Estimated by a model fitted to DFT

Calculations on yttrium orthoaluminate (100) with a Rb<sub>2</sub>PtS<sub>2</sub>(001) overlayer with surrogate r2SCAN+rVV10 yield a W<sub>sep</sub> of 0.4 J m-2. Calculations on Zr<sub>2</sub>InN(10-10) with a Ti<sub>3</sub>Se<sub>4</sub>(10-10) overlayer with surrogate r2SCAN+rVV10 yield a W<sub>sep</sub> of 1.09 J m-2. With surrogate r2SCAN+rVV10, we obtain for zirconium diboride (10-11) with a silver(100) overlayer a W<sub>sep</sub> of 2.38 J m-2. With surrogate r2SCAN+rVV10, we obtain for P41212 Ti5Si4(001) on Pnma NiSi(011) a W<sub>sep</sub> of 3.41 J m-2. Calculations on iron(100) with a tantalum arsenide (103) overlayer with surrogate r2SCAN+rVV10 yield a W<sub>sep</sub> of 3.24 J m-2. Calculations on Rb<sub>2</sub>PtS<sub>2</sub>(001) with an YGa<sub>2</sub>(0001) overlayer with surrogate r2SCAN+rVV10 (remark: this method failed a lab check: work of separation) yield a W<sub>sep</sub> of 0.45 J m-2. Calculations on copper indium sulfide (101) with a ruthenium diboride (110) overlayer with surrogate r2SCAN+rVV10 (remark: this method failed a lab check: work of separation) yield a W<sub>sep</sub> of 1.54 J m-2. With surrogate r2SCAN+rVV10, we obtain for LaRu<sub>2</sub>(100) with an ytterbium(110) overlayer a W<sub>sep</sub> of 2.41 J m-2. With surrogate r2SCAN+rVV10, we obtain for SiC<sub>2</sub>N<sub>4</sub>(110) with a NbAu<sub>2</sub>(11-20) overlayer (remark: this method failed a lab check: work of separation) a W<sub>sep</sub> of 0.81 J m-2. Calculations on P6/mmm ThNi2(0001) on P6/mmm YbSi2(11-20) with surrogate r2SCAN+rVV10 yield a W<sub>sep</sub> of 3.66 J m-2. Calculations on P42/mnm V8N(100) on P-3m1 Ta2C(01-11) with surrogate r2SCAN+rVV10 yield a W<sub>sep</sub> of 4.98 J m-2. With surrogate r2SCAN+rVV10, we obtain for Pnma SnSe(100) on R3m MoS2(0001) a W<sub>sep</sub> of 0.33 J m-2. With surrogate r2SCAN+rVV10, we obtain for P21/m Ir4Si5(001) on Fm-3m PbS(100) (remark: this method failed a lab check: work of separation) a W<sub>sep</sub> of 1.45 J m-2. With surrogate r2SCAN+rVV10, we obtain for aluminum(100) with a Cu<sub>3</sub>Sn(001) overlayer a W<sub>sep</sub> of 1.86 J m-2. With surrogate r2SCAN+rVV10, we obtain for Fm-3m Rh(100) on Pnnm RuP2(010) (remark: this method failed a lab check: work of separation) a W<sub>sep</sub> of 4.11 J m-2. With surrogate r2SCAN+rVV10, we obtain for dicobalt silicide (101) with a cesium(110) overlayer a W<sub>sep</sub> of 1.12 J m-2. With surrogate r2SCAN+rVV10, we obtain for Ni(001) on W2B(101) (CuAl2 structure) (remark: this method has passed no lab check, and failed one on pairs that react) a W<sub>sep</sub> of 5.01 J m-2. Calculations on beryllium(10-10) with a titanium(0001) overlayer with surrogate r2SCAN+rVV10 yield a W<sub>sep</sub> of 4.26 J m-2. With surrogate r2SCAN+rVV10, we obtain for Zr<sub>5</sub>Al<sub>3</sub>C(0001) with a Pt<sub>3</sub>Te<sub>4</sub>(0001) overlayer a W<sub>sep</sub> of 2.15 J m-2. With surrogate r2SCAN+rVV10, we obtain for Fm-3m ThN(100) on R-3c NaNO3(10-14) (remark: this method failed a lab check: work of separation) a W<sub>sep</sub> of 3.02 J m-2. Calculations on boron nitride (0001) (layered boron nitride structure) with a niobium(110) overlayer with surrogate r2SCAN+rVV10 (remark: this method failed its lab check) yield a W<sub>sep</sub> of 0.45 J m-2. Calculations on cubic lanthanum aluminate (110) with a SrZnF<sub>4</sub>(001) overlayer with surrogate r2SCAN+rVV10 yield a W<sub>sep</sub> of 1.64 J m-2. With surrogate r2SCAN+rVV10, we obtain for ruthenium dioxide (110) (rutile structure) with a barium(110) overlayer (remark: this method has passed no lab check, and failed one on pairs that react) a W<sub>sep</sub> of 3.15 J m-2. With surrogate r2SCAN+rVV10, we obtain for dizirconium silicide (101) with a V<sub>3</sub>B<sub>4</sub>(110) overlayer a W<sub>sep</sub> of 3.71 J m-2.